# Machine-learning estimates for materials that may not exist (not first-principles results)

Compound	Functional	Remark	Work of separation W$_{sep}$ [J/m^2]
Fm-3m LaS (100) grown on P6$_{3}$/mmc SrCuAs (10-10)	ML-r2SCAN+rVV10	this method failed a lab check	1.0
Im-3m Cs (100) grown on Fm-3m SrTe (100)	ML-r2SCAN+rVV10	this method failed a lab check	0.2